Machine-learning estimates, not calculations

Compound; Space group; Case; Method; Remark; Result
diamond-cubic Ge; Fd-3m; Mg on Ge's site next to interstitial H; ML-predicted DFT-HSE06; -; binding energy (positive if they attract) (Mg_Ge(-2) + H_i(+1) → Mg_Ge–H_i(-1)) 1.1 eV
Ni; Fm-3m; B migration by the vacancy mechanism, fcc, on Ni's site, paired with a vacancy of Ni; estimated DFT-r2SCAN; -; migration barrier 1.22 eV
wurtzite beryllium oxide; P63mc, no. 186; Ta–vacancy defect pair (Ta_Be–V_O); estimated DFT-HSE06; shallow levels aren't counted; transition level above valence band (0/-1) 6.79 eV
ceria (CeO2); Fm-3m; N on O's site next to Zn on Ce's site; ML-predicted DFT-HSE06; shallow levels aren't counted; transition level above valence band (+7/+5) 0.06 eV
tetragonal SrTiO3; I4/mcm; As on Sr's site next to Na on Sr's site; surrogate DFT-HSE06; -; binding energy (positive if they attract) (As_Sr(-1) + Na_Sr(-1) → As_Sr–Na_Sr(-2)) -0.07 eV
lanthanum oxide (La2O3); P-3m1, no. 164; interstitial Ta diffusion, hexagonal, triply positive; ML-predicted DFT-HSE06; -; migration barrier 1.68 eV
2H-molybdenum disulfide; -; Nb–W defect pair (Nb_Mo–W_Mo); estimated DFT-HSE06; -; binding energy (positive if they attract) (Fermi level at the conduction band's bottom) -0.13 eV
silicon carbide (SiC); P63mc, no. 186; interstitial Mn diffusion, 4H, triply positive; ML-predicted DFT-HSE06; -; migration barrier 2.88 eV
diamond cubic silicon; -; Fe–Ni defect pair (Fe_i–Ni_i); surrogate DFT-HSE06; shallow levels aren't counted; transition level above valence band (+1/0) 0.74 eV
rhombohedral lanthanum aluminate; -; C–Mg defect pair (C_La–Mg_Al); ML-estimated DFT-HSE06; -; binding energy (positive if they attract) (C_La(+1) + Mg_Al(-1) → C_La–Mg_Al(0)) 0.7 eV
wurtzite zinc oxide; P63mc, no. 186; P–Zn defect pair (P_O–Zn_i); ML-predicted DFT-HSE06; shallow levels aren't counted; transition level above valence band (+2/+1) 0.45 eV
w-aluminum nitride; -; Mo–Re defect pair (Mo_Al–Re_Al); ML-DFT-HSE06; shallow levels aren't counted; transition level above valence band (+1/0) 3.24 eV